Li2SnUO6 (space group C2221); ML-r²SCAN; glass limit of κ_lat: 1.14 W/(m K)
Mn5ZnCr4Bi3O21 (space group C2); ML-r2SCAN+U; glass limit of κ_lat: 1.35 W/(m K)
B9O8 (space group P1); ML-r²SCAN; glass limit of κ_lat: 1.52 W/(m K)
Gd3CoO6 (space group Cmc21); ML-r2SCAN+U; glass limit of κ_lat: 1.04 W/(m K)
ScMnAg (space group Cmcm); ML-r²SCAN (remark: probably metallic, and in good metals electrons carry most of the heat); glass limit of κ_lat: 0.755 W/(m K)
LaMgAgGa2 (space group I-4m2); ML-r²SCAN (remark: probably metallic, and in good metals electrons carry most of the heat); glass limit of κ_lat: 0.689 W/(m K)
ScVSi3 (space group Cmmm); ML-r²SCAN (remark: probably metallic, and in good metals electrons carry most of the heat); glass limit of κ_lat: 1.58 W/(m K)
DySc4Mg5 (space group P4/mmm); ML-r²SCAN (remark: probably metallic, and in good metals electrons carry most of the heat); glass limit of κ_lat: 0.749 W/(m K)
MoTe5Ir2 (space group I4/mmm); ML-r²SCAN (remark: probably metallic, and in good metals electrons carry most of the heat); glass limit of κ_lat: 0.465 W/(m K)
La3V7Ni25Au6 (space group C2/m); ML-r²SCAN (remark: probably metallic, and in good metals electrons carry most of the heat); glass limit of κ_lat: 0.93 W/(m K)
Sc6Co5Zn (space group Cmmm); ML-r²SCAN (remark: probably metallic, and in good metals electrons carry most of the heat); glass limit of κ_lat: 1.08 W/(m K)
ScAu2 (space group Pnma); ML-r²SCAN (remark: probably metallic, and in good metals electrons carry most of the heat); glass limit of κ_lat: 0.589 W/(m K)
α-BaHf(PO4)2; ML-r²SCAN; glass limit of κ_lat: 0.97 W/(m K)
Zr3TiNb2Au2 (space group Cmmm); ML-r²SCAN (remark: probably metallic, and in good metals electrons carry most of the heat); glass limit of κ_lat: 0.685 W/(m K)
ScNiCu4 (space group C2); ML-r²SCAN (remark: probably metallic, and in good metals electrons carry most of the heat); glass limit of κ_lat: 1.06 W/(m K)
Ca6S5 (space group C2/m); ML-r²SCAN; glass limit of κ_lat: 0.94 W/(m K)
La2Au3 (space group I4/mmm); ML-r²SCAN (remark: probably metallic, and in good metals electrons carry most of the heat); glass limit of κ_lat: 0.360 W/(m K)
Sr2MnFe3Si6O18 (space group P2/c); ML-r2SCAN+U; glass limit of κ_lat: 1.47 W/(m K)
Ni5Ge (space group Cmmm); ML-r²SCAN (remark: probably metallic, and in good metals electrons carry most of the heat); glass limit of κ_lat: 1.37 W/(m K)
Ti5Te (space group C2/m); ML-r²SCAN (remark: probably metallic, and in good metals electrons carry most of the heat); glass limit of κ_lat: 0.91 W/(m K)
BaCo2Ge2 (space group Fddd); ML-r²SCAN (remark: probably metallic, and in good metals electrons carry most of the heat); glass limit of κ_lat: 0.639 W/(m K)
ZrPO4 (space group Cm); ML-r²SCAN; glass limit of κ_lat: 1.34 W/(m K)
Mn7In4As29P3 (space group C2/c); ML-r²SCAN (remark: probably metallic, and in good metals electrons carry most of the heat); glass limit of κ_lat: 0.675 W/(m K)
V5Tc3 (space group Cmmm); ML-r²SCAN (remark: probably metallic, and in good metals electrons carry most of the heat); glass limit of κ_lat: 1.41 W/(m K)